Estimates, from a fitted model

Each compound, then its ML-estimated band gap energy [electron-volts]
P2/c NaZn4(AlO3)3 | 3.80
potassium samarium cadmium selenide KSmCdSe3 | 2.43
Rh2Se3 | 0.53
gold gallium oxide Au0.4Ga1.6O3 | 3.02
rubidium sodium holmium selenide Rb0.03Na0.97HoSe2 | 3.09
Ga2BP3O12 (#176) | 6.89
Cu2SnN4O10 | 2.59
Ba2BrO3Y | 4.72
I-42m Cu2.8025Ag0.1475PSe4 | 1.39
Gd1.99Eu0.01O2Se | 3.63
Al0.63AsGa0.37 | 2.16
rubidium sodium yttrium bromide Rb2NaYBr6 | 5.26
rubidium sodium strontium chloride Rb1.03Na0.97SrCl4 | 7.39
Rb0.8Cs0.2La2CuS4 | 2.15
Nb2CuPS10 | 1.49
SnH3.6Al0.4 | 4.53
Rb2PbBr4I2 | 1.89
In1.4Ga0.6CuS3.5 | 1.71
Ba4Al0.5In0.5AgSe6 | 2.37
potassium gallium titanium selenide K3Ga3Ti7Se20 | 1.06
KMg2B3O7 | 6.44
cadmium tin selenide Cd2SnSe4 | 1.51
Sr2Sb2Se5 | 1.22
barium gallium silver selenide Ba2GaAg5Se6 | 1.48
Nd3CoGa0.25Al0.75Se7 | 1.26
cesium rubidium telluride Cs0.3Rb0.7Te | 1.47
aluminum vanadium tungsten oxide AlVW2O8 | 1.03
La9Pd2C3I15Cl4 | 1.46
Mo0.67W0.33O0.28Se1.72 | 1.48
Fd-3m Pr1.96Nd0.04Ru2O7 | 0.25
strontium phosphide SrP3 | 1.18
barium telluride BaTe6 | 0.58